Rough figures, taken from calculations and perturbed at random

Crystal & Symmetry & System & Method & Fixed-charge binding energy for Sc_Si(-1) + H_i(+1) → Sc_Si–H_i(0) [eV] \\
\hline
4H-SiC & P63mc & nearest-neighbour configuration of the H interstitial and the Sc-on-Si substitution & approximate HSE06 & 2.07 \\